# Properties predicted by machine learning for possibly hypothetical materials

Calculations on In₈Co₂CuAg₂Au₃ (P4/mmm) with ML-r2SCAN yield a room-temperature resistivity of 16 μΩ·cm.
With ML-r2SCAN, we obtain for KLiInCuF8 (P-1) an estimated VBM–CBM gap of 1.7 eV.